Properties predicted by machine learning for real and hypothetical materials (not first-principles results).

We ran ML-r2SCAN+U+rVV10 on MnSnI4 in Ibam, No. 72 and found that its highest longitudinal phonon frequency at gamma is 183 cm-1.
We ran ML-r2SCAN+U on Na2Ni3(AsO4)2(OAg)2 in C2/m, No. 12 and found that its highest longitudinal phonon frequency at gamma is 882 cm-1.
We ran ML-r²SCAN on BaSiN2 in I-42d, No. 122 and found that its highest longitudinal phonon frequency at gamma is 960 cm-1.
When Cd3GaAlSe6 in R3, No. 146 is calculated with ML-r²SCAN, the highest longitudinal phonon frequency at gamma is 370 cm-1.
We ran ML-r2SCAN+U on Cr2O5 in Cmcm, No. 63 and found that its highest longitudinal phonon frequency at gamma is 1156 cm-1.
When K2CeS3 in C2/m is calculated with ML-r²SCAN, the highest longitudinal phonon frequency at gamma is 296 cm-1.
When CsP4N7 in C2/c, No. 15 is calculated with ML-r²SCAN, the highest longitudinal phonon frequency at gamma is 1369 cm-1.
When MgTi2O5 in C2/c, No. 15 is calculated with ML-r²SCAN, the highest longitudinal phonon frequency at gamma is 863 cm-1.
We ran ML-r²SCAN on Fr2H6TeO6Cl2 in P2_1/c, No. 14 and found that its highest longitudinal phonon frequency at gamma is 3579 cm-1.
When BaSO4 in P2_1/c, No. 14 is calculated with ML-r²SCAN, the highest longitudinal phonon frequency at gamma is 1216 cm-1.
We ran ML-r²SCAN on NaTl3Mg4Te2O12 in C2/m and found that its highest longitudinal phonon frequency at gamma is 755 cm-1.
We ran ML-r2SCAN+rVV10 on SrV2O2F8 in P-1, No. 2 and found that its highest longitudinal phonon frequency at gamma is 1124 cm-1.
When Mg2AlF7 in C2/c, No. 15 is calculated with ML-r²SCAN, the highest longitudinal phonon frequency at gamma is 770 cm-1.
We ran ML-r²SCAN on Ga2Cu2HgGeS6 in Pmn2_1, No. 31 and found that its highest longitudinal phonon frequency at gamma is 396 cm-1.
When KTlF4 in P3_121, No. 152 is calculated with ML-r²SCAN, the highest longitudinal phonon frequency at gamma is 467 cm-1.
We ran ML-r²SCAN on AgBiNiTeO6 in Pc, No. 7 and found that its highest longitudinal phonon frequency at gamma is 688 cm-1.
We ran ML-r²SCAN on Hf2ThO6 in C2/c and found that its highest longitudinal phonon frequency at gamma is 746 cm-1.
We ran ML-r2SCAN+rVV10 on VBrO2F6 in P2/c, No. 13 and found that its highest longitudinal phonon frequency at gamma is 1132 cm-1.
When SrLaZnSbO6 in P21 is calculated with ML-r²SCAN, the highest longitudinal phonon frequency at gamma is 709 cm-1.
We ran ML-r²SCAN on KLuO2 in R-3m, No. 166 and found that its highest longitudinal phonon frequency at gamma is 539 cm-1.
When Ti2Mn2Ir2GeSi in P-4m2 is calculated with ML-r²SCAN, the highest longitudinal phonon frequency at gamma is 380 cm-1.
We ran ML-r2SCAN+U on NiSeO4 in Pmn2_1, No. 31 and found that its highest longitudinal phonon frequency at gamma is 936 cm-1.
When ZnBeSe2 in Pmc2_1, No. 26 is calculated with ML-r²SCAN, the highest longitudinal phonon frequency at gamma is 530 cm-1.
We ran ML-r²SCAN on Ca9As2S6 in Pnma, No. 62 and found that its highest longitudinal phonon frequency at gamma is 336 cm-1.
We ran ML-r²SCAN on Y2Ti2O5Se2 in I4/mmm, No. 139 and found that its highest longitudinal phonon frequency at gamma is 990 cm-1.
We ran ML-r2SCAN+U on Ba3FeTa2O9 in P-3m1 and found that its highest longitudinal phonon frequency at gamma is 783 cm-1.
When NaClO4 in Pnma, No. 62 is calculated with ML-r²SCAN, the highest longitudinal phonon frequency at gamma is 1229 cm-1.
When ZnCr2TeO6 in P2_1/c, No. 14 is calculated with ML-r2SCAN+U, the highest longitudinal phonon frequency at gamma is 750 cm-1.
When PrBiO3 in Pnma, No. 62 is calculated with ML-r²SCAN, the highest longitudinal phonon frequency at gamma is 579 cm-1.
When Co2Cu3Pb5O10 in I41/amd is calculated with ML-r²SCAN, the highest longitudinal phonon frequency at gamma is 641 cm-1.
We ran ML-r²SCAN on Ca2SiO4 in Cm, No. 8 and found that its highest longitudinal phonon frequency at gamma is 1029 cm-1.